| compound | functional | remark | n-type barrier height [eV] |
|---|---|---|---|
| monolayer MoTe2 on Au(100) | ML-r²SCAN+rVV10 with HSE06 band edges | this method failed a lab check | 0.7 |
| VS2/1L TiS3 | ML-r²SCAN+rVV10 with HSE06 band edges | this method failed a lab check | 0.8 |